AgMg (110)/Ca-ended CaZrO$_{3}$ (010) (orthorhombic perovskite type) interface
functional: ML-r²SCAN+rVV10
remark: this method failed a lab check
ideal work of separation (W$_{sep}$): 0.94 J/m^2

Bi(0001) on ZnO(10−10) (wurtzite structure)
functional: ML-r²SCAN+rVV10
remark: this method failed a lab check
ideal work of separation (W$_{sep}$): 0.58 J/m^2

TiN (001)/TiSi$_{2}$ (111) (C54 structure) interface
functional: ML-r²SCAN+rVV10
remark: this method failed a lab check
ideal work of separation (W$_{sep}$): 1.44 J/m^2

TiAl (101)/Ta-ended TaB$_{2}$ (0001) (aluminium diboride type) interface
functional: ML-r²SCAN+rVV10
remark: this method failed a lab check
ideal work of separation (W$_{sep}$): 4.64 J/m^2

K (110)/YB-ended YB$_{2}$ (11$\bar{2}$1) (aluminium diboride type) interface
functional: ML-r²SCAN+rVV10
remark: this method failed a lab check
ideal work of separation (W$_{sep}$): 0.84 J/m^2

AgMg(110) on HfGeO4(001) (scheelite structure)
functional: ML-r²SCAN+rVV10
remark: this method failed a lab check
ideal work of separation (W$_{sep}$): 1.23 J/m^2

Pd (001)/N-ended TaN (0001) (tungsten carbide structure) interface
functional: ML-r²SCAN+rVV10
remark: this method failed a lab check
ideal work of separation (W$_{sep}$): 3.00 J/m^2

CuZn(110) on ZrSi(111) (FeB structure)
functional: ML-r²SCAN+rVV10
remark: this method failed a lab check
ideal work of separation (W$_{sep}$): 2.63 J/m^2

Pt (111)/CaO (001) (rock salt type) interface
functional: ML-r²SCAN+rVV10
remark: this method failed a lab check
ideal work of separation (W$_{sep}$): 1.17 J/m^2

Ir (001)/PbWO$_{4}$ (001) (scheelite type) interface
functional: ML-r²SCAN+rVV10
remark: this method failed a lab check
ideal work of separation (W$_{sep}$): 1.12 J/m^2

Pt3Sn(111) on Ta-ended TaN(0001) (ε-TaN structure)
functional: ML-r²SCAN+rVV10
remark: this method failed a lab check
ideal work of separation (W$_{sep}$): 5.27 J/m^2

Ca (111)/InTaO$_{4}$ (010) (wolframite type) interface
functional: ML-r²SCAN+rVV10
remark: this method failed a lab check
ideal work of separation (W$_{sep}$): 2.45 J/m^2